Estimated by a model fitted to DFT

{"compound": "rutile germanium dioxide", "system": "migration of the C interstitial, q=+2", "method": "estimated hybrid DFT (HSE06)", "migration barrier [eV]": 1.73}
{"compound": "HfO2", "space_group": "Pca21", "system": "Ag migration by the interstitial mechanism, polar orthorhombic, charge +2", "method": "ML-hybrid DFT (HSE06)", "migration barrier [eV]": 1.72}
{"compound": "bixbyite yttrium oxide", "system": "migration of the B interstitial, q=+3", "method": "ML-predicted hybrid DFT (HSE06)", "migration barrier [eV]": 2.07}
{"compound": "tetragonal zirconia", "system": "migration of the Al interstitial, q=+3", "method": "ML-estimated hybrid DFT (HSE06)", "migration barrier [eV]": 1.93}